ML-r2SCAN gives NaNbO3 (R3m) a m_e* (∥ ab) of 0.99 m0.
ML-r2SCAN predicts that Mg2Y3GaS8 (R-3m) has a m_e* (∥ ab) of 0.30 m0.
ML-r2SCAN+U predicts that Cu2 Mn1 O6 Ti1 (R3̄) has a m_e* (∥ ab) of 1.21 m0.
ML-r2SCAN predicts that Na2GdNpO5 (P63/mmc) has a m_e* (∥ ab) of 7.8 m0.